{"compound": "Ba8 Ge1 N2", "space_group": "C2/m", "method": "ML-r²SCAN", "highest plasma frequency [eV]": 1.3}
{"compound": "Fe1 La2 W2", "space_group": "Immm", "method": "ML-r²SCAN", "highest plasma frequency [eV]": 3.7}
{"compound": "LaMn3Zn8In2", "space_group": "Cmcm", "method": "ML-r²SCAN", "highest plasma frequency [eV]": 3.4}
{"compound": "N4 Sr2 Ti1 W1", "space_group": "Pmn21", "method": "ML-r²SCAN", "highest plasma frequency [eV]": 1.6}
{"compound": "Ba1 Ga1 Rh2 Sb1", "space_group": "P4/nmm", "method": "ML-r²SCAN", "highest plasma frequency [eV]": 3.8}
{"compound": "Co13Al11", "space_group": "P4/mmm", "method": "ML-r²SCAN", "highest plasma frequency [eV]": 3.7}
{"compound": "Co2 Fe9 Sn3 Zn4", "space_group": "P-1", "method": "ML-r²SCAN", "highest plasma frequency [eV]": 4.4}
{"compound": "Y4Mo3N10", "space_group": "I4/mmm", "method": "ML-r²SCAN", "highest plasma frequency [eV]": 3.3}
{"compound": "Rh1 Sr1 Zn2", "space_group": "P21/m", "method": "ML-r²SCAN", "highest plasma frequency [eV]": 4.7}
{"compound": "VFeSnAu3", "space_group": "P-1", "method": "ML-r²SCAN", "highest plasma frequency [eV]": 3.9}
{"compound": "Cr2 Fe1 O6", "space_group": "Pnnm", "method": "ML-r2SCAN+U", "highest plasma frequency [eV]": 0.9}
{"compound": "Cd2 Dy1", "space_group": "P6/mmm", "method": "ML-r²SCAN", "highest plasma frequency [eV]": 6.6}
{"compound": "YLaTa", "space_group": "P-62m", "method": "ML-r²SCAN", "highest plasma frequency [eV]": 3.0}
{"compound": "In1 N3 Ti4", "space_group": "P63/mmc", "method": "ML-r²SCAN", "highest plasma frequency [eV]": 1.8}
{"compound": "Co6 In1 Mn5", "space_group": "Immm", "method": "ML-r²SCAN", "highest plasma frequency [eV]": 3.2}
{"compound": "Ag1 Al1 Mg5", "space_group": "C2/c", "method": "ML-r²SCAN", "highest plasma frequency [eV]": 5.5}